These calculated values have been blurred a little, so none is exact

At the approximate r2SCAN level, the C interstitial in charge state -2 in HfO2 [Pca21] (polar orthorhombic) shows a migration barrier (along [0 0 1]) of 1.59 eV.
According to approximate HSE06, interstitial F next to interstitial F in 4H-SiC [P63mc] has a binding energy (positive if they attract) (between neutral defects) of 3.8 eV.
According to approximate r2SCAN, the +5 state of mobile interstitial Ta in HfZrO4 (ordered ferroelectric) (remark: The r2SCAN search in the smaller supercell gave a path whose top lies 0.3 eV above this path's highest saddle in that same cell; r2SCAN's barrier changed by -0.65 eV from the smaller supercell to the larger, so it may not be converged in the cell's size) has a migration enthalpy (along [1 0 -1]) of 2.68 eV.